Estimates for ideal, clean interfaces

Pm-3m LaMg(110) on I-4 Zr3Te(110) | ML-predicted r2SCAN+rVV10 | ideal work of separation (W_sep) 2.37 J/m²
Pm-3m TiTc (100)/Fm-3m YH2 (111) interface | ML-predicted r2SCAN+rVV10 | ideal work of separation (W_sep) 2.78 J/m²
Pm-3m YbIn(111) on Pm-3m YMg(110) | ML-predicted r2SCAN+rVV10 | ideal work of separation (W_sep) 1.92 J/m²
P4_2/mnm IrO2 (100)/P-3m1 PtSe2 (0001) interface | ML-predicted r2SCAN+rVV10 | ideal work of separation (W_sep) 0.69 J/m²
P6/mmm YCu5 (0001)/Pm-3m BaSnO3 (100) interface | ML-predicted r2SCAN+rVV10 (remark: this method failed a lab check: work of separation) | ideal work of separation (W_sep) 3.04 J/m²
Fm-3m TiC (100)/P6_3/mmc SrAgP (10-14) interface | ML-predicted r2SCAN+rVV10 (remark: this method failed a lab check: work of separation) | ideal work of separation (W_sep) 0.98 J/m²
Fd-3m LiGa(100) on Im-3m Cs(100) | ML-predicted r2SCAN+rVV10 | ideal work of separation (W_sep) 0.54 J/m²
P-62m Pd2Ge (11-21)/P6_3/mmc V2AlC (0001) interface | ML-predicted r2SCAN+rVV10 | ideal work of separation (W_sep) 4.3 J/m²
Pm-3m SrTl (100)/P6/mmm SrPd5 (10-10) interface | ML-predicted r2SCAN+rVV10 | ideal work of separation (W_sep) 2.85 J/m²
I4_1/amd Sn (100)/Pm-3m CuAu3 (110) interface | ML-predicted r2SCAN+rVV10 | ideal work of separation (W_sep) 1.89 J/m²
Fd-3m ZnCr2O4 (100)/Pm-3m RbAu (100) interface | ML-predicted r2SCAN+rVV10 | ideal work of separation (W_sep) 1.83 J/m²
Pnma HfSi(110) on Fd-3m PrPt2(100) | ML-predicted r2SCAN+rVV10 | ideal work of separation (W_sep) 3.24 J/m²